LaGeCl (2L) by ML-r2SCAN+rVV10 (remark: this method failed a lab check) -> work of separation W_sep 0.29 J m⁻²
Si0.78Sr0.22O1.36N0.28 glass by ML-r2SCAN (remark: a learned potential made the glass) -> formation energy -2.7 eV atom⁻¹